compound, space group, case, functional, remark, result
amorphous (SiO₂)₀.₇₆₅(Y₂O₃)₀.₁₂₃(B₂O₃)₀.₁₁₁, -, -, ML-r2SCAN with HSE06's shift, a learned potential made the glass; this method failed a lab check, predicted Tauc gap 6.71 eV
cobalt fluoroborate, #15, -, ML-r2SCAN+U, without LO-TO splitting, top optical phonon 1256 cm-1
zirconium nitride (Zr₅N₂), #166, (10-17) slab, ML-RPBE, -, adsorption energy of H by RPBE -1.31 eV
Cu, P63/mmc, dilute Ge solute, ML-r²SCAN, -, heat of solution from its element 0.01 eV
La(111) on Bi2O3(−101) (bismite structure), -, -, ML-r2SCAN+rVV10 with HSE06 band edges, -, electron barrier 0.92 eV
scandium tungsten carbide (Sc₂WC₂), #2, -, ML-r²SCAN, -, energy of formation -0.58 eV/atom
Nb₈BiB₃CN₃, #1, -, "ML-r2SCAN, quasi-harmonic to first order", -, mean linear thermal expansion at 300 K by r2SCAN 6.4 10⁻⁶/K
Sr2TiO3F2, P4/nmm, C on O's site, ML-DD-RSH-CAM, further charges may be stable, transition level above valence band (0/-1) 4.15 eV
amorphous (Al₂O₃)₀.₅(SiO₂)₀.₄₃₈(Ta₂O₅)₀.₀₆₂, -, -, an ML model of a learned potential, -, density 3.17 g/cm³
dilithium cyanamide, #12, -, ML-rev-vdW-DF2, -, predicted band gap 3.66 eV
junction between Ga₀.₆₂₅Al₀.₃₇₅As and Si₀.₇₈₁₂₅Ge₀.₁₅₆₂₅Sn₀.₀₆₂₅ on a (110) GaAs substrate, -, -, ML-HSE06 + spin-orbit coupling, this method failed a lab check, hole barrier from the first layer into the second -0.33 eV
HfScCSe, #160, -, ML-r²SCAN, -, bulk modulus 143 GPa